ML-r2SCAN+rVV10 predicts that cubic FeCo (110) deposited on orthorhombic SrV₂O₆ (001) (remark: this method failed a lab check) has an interfacial work of separation of 1.34 J/m2.
ML-r2SCAN+rVV10 gives rutile RuO₂ (100) deposited on fcc Ni (110), fit 2 (remark: this method failed a lab check) an interfacial work of separation of 2.64 J/m2.
ML-r2SCAN+rVV10 predicts that antifluorite Mg₂Si (110) deposited on cubic Cu₃Au (111) (remark: this method failed a lab check) has an interfacial work of separation of 2.21 J/m2.
ML-r2SCAN+rVV10 gives cubic Ba₂MgWO₆ (111) deposited on trigonal SiO₂ (101̄0) (remark: this method failed a lab check) an interfacial work of separation of 2.25 J/m2.
ML-r2SCAN+rVV10 gives monoclinic ZrO₂ (111̄) deposited on cubic LaNi₂ (111) (remark: this method failed a lab check) an interfacial work of separation of 1.83 J/m2.
ML-r2SCAN+rVV10 gives cubic YPt₃ (100) deposited on hexagonal K₃P (0001) (remark: this method failed a lab check) an interfacial work of separation of 1.49 J/m2.
ML-r2SCAN+rVV10 predicts that cubic BaS (100) deposited on cubic ZnGa₂O₄ (100) (remark: this method failed a lab check) has an interfacial work of separation of 1.27 J/m2.
ML-r2SCAN+rVV10 predicts that Fm-3m Pt(100) on Cmce FeSi2(010) (remark: this method failed a lab check) has an interfacial work of separation of 4.88 J/m2.
ML-r2SCAN+rVV10 predicts that zinc-blende ZnTe (110) deposited on tetragonal Ba₂PbO₄ (001) (remark: this method failed a lab check) has an interfacial work of separation of 0.54 J/m2.
ML-r2SCAN+rVV10 predicts that δ-Ni₂Si (101) deposited on orthorhombic BiInO₃ (100) (remark: this method failed a lab check) has an interfacial work of separation of 1.89 J/m2.
ML-r2SCAN+rVV10 gives tetragonal SnO (001) deposited on tetragonal WO₃ (001) (remark: this method failed a lab check) an interfacial work of separation of 0.43 J/m2.
ML-r2SCAN+rVV10 gives cubic PbS (100) deposited on monoclinic TiS₃ (001) (remark: this method failed a lab check) an interfacial work of separation of 0.38 J/m2.
ML-r2SCAN+rVV10 gives chalcopyrite CuInTe₂ (001) deposited on orthorhombic RuP₂ (101) (remark: this method failed a lab check) an interfacial work of separation of 1.51 J/m2.
ML-r2SCAN+rVV10 predicts that Fm-3m Ni(111) on P21/c La2SiO5(010), fit 2 (remark: this method failed a lab check) has an interfacial work of separation of 1.09 J/m2.
ML-r2SCAN+rVV10 predicts that rhombohedral KNdS₂ (101̄4) deposited on cubic Si (100), fit 4 (remark: this method failed a lab check) has an interfacial work of separation of 0.93 J/m2.
ML-r2SCAN+rVV10 gives orthorhombic YAlO₃ (001) deposited on tetragonal TlInSe₂ (100) (remark: this method failed a lab check) an interfacial work of separation of 0.65 J/m2.
ML-r2SCAN+rVV10 predicts that Pm-3m SrHg(100) on F-43m InP(110) (remark: this method failed a lab check) has an interfacial work of separation of 1.34 J/m2.
ML-r2SCAN+rVV10 gives rhombohedral CdCl₂ (0001) deposited on cubic Si (100), fit 2 (remark: this method failed a lab check) an interfacial work of separation of 0.23 J/m2.
ML-r2SCAN+rVV10 gives Fm-3m Na2S(110) on Cmce Ba2PdF6(100) (remark: this method failed a lab check) an interfacial work of separation of 0.93 J/m2.
ML-r2SCAN+rVV10 predicts that hexagonal SrPd₅ (101̄0) deposited on cubic CoCr₂O₄ (100) (remark: this method failed a lab check) has an interfacial work of separation of 2.19 J/m2.
ML-r2SCAN+rVV10 predicts that fcc Ag (111) deposited on monoclinic Ga₂O₃ (100) (remark: this method failed a lab check) has an interfacial work of separation of 0.72 J/m2.
ML-r2SCAN+rVV10 gives monoclinic CoGe (001) deposited on cubic LuS (100) (remark: this method failed a lab check) an interfacial work of separation of 2.58 J/m2.
ML-r2SCAN+rVV10 predicts that hexagonal Zr (0001) deposited on rhombohedral LiTaO₃ (112̄0) (remark: this method failed a lab check) has an interfacial work of separation of 2.60 J/m2.
ML-r2SCAN+rVV10 gives cubic NbC (100) deposited on tetragonal ZnP₂ (001) (remark: this method failed a lab check) an interfacial work of separation of 0.93 J/m2.